a (041)-oriented Be3GeS5 surface (space group C2221) (from the bulk band edges) was studied in ML-hybrid DFT (HSE06), where its IP equals 7.0 eV.